Values estimated by a neural network for materials that may not exist (not simulated directly)

We ran ML-r2SCAN+rVV10 on the hafnium(10-10)/ML gallium telluride junction and found that its unrelaxed separation energy per unit area is 3.92 J/m2.
When the cubic neodymium monoselenide (100)/rhombohedral alumina(01-12) interface, fit 2 is calculated with ML-r2SCAN+rVV10 with HSE06 band edges (remark: this method failed a lab check; 4f levels left out), the Ec − EF at the interface is 2.86 eV.
We ran ML-r2SCAN+rVV10 on GeSSe (P1) (remark: without LO-TO splitting) and found that its maximum zone-center phonon frequency (no LO-TO splitting) is 402 1/cm.
We ran ML-r2SCAN+D3 on amorphous As9Ge4Si2Te85 (remark: a learned potential made the glass) and found that its form. energy is 0.12 eV per atom.
When Pm-3m NdCd(100) on P-6m2 WC(10-10) is calculated with ML-r2SCAN+rVV10 (remark: this method failed a lab check), the interfacial work of separation is 3.61 J/m2.
When amorphous Ga35In24Si22Sn19 oxide is calculated with ML-DFT (r2SCAN) (remark: a learned potential made the glass), the low-frequency dielectric constant is 11.1.
We ran ML-DFT (r2SCAN) on Mg8CoIn2 (C2/m) and found that its plasma frequency is 4.21 eV.
We ran ML-DFT (r2SCAN) on AuBaBiUO7 (P21/m) and found that its average LTC at 300 K excluding isotope scattering, from r2SCAN Boltzmann transport calculations is 1.85 W/m-K.
When Sr2SiSnMo2P4 (P4/mmm) is calculated with ML-DFT (r2SCAN), the plasma frequency is 3.87 eV.
When the (201) surface of MgNiSn (Pnma) is calculated with ML-DFT (r2SCAN), the surface energy per unit area is 1.02 J/m2.
We ran ML-DFT (r2SCAN) on Sr2Rh5Si2 (R-3m) and found that its predicted band gap is 0.00 eV.
We ran ML-DFT (r2SCAN) on Sr3Mg7Cu4 (C2/m) and found that its plasma frequency is 4.14 eV.